Formula & Space group & Theory & Result \\
\hline
(10$\bar{1}$1) Pd$_3$S$_8$ surface & R$\bar{3}$ & ML-RPBE & RPBE adsorption energy of O 1.4 eV \\
(01$\bar{2}$) In$_{16}$PbSr$_{15}$O$_{40}$ surface & P1 & ML-RPBE & RPBE adsorption energy of N 1.9 eV \\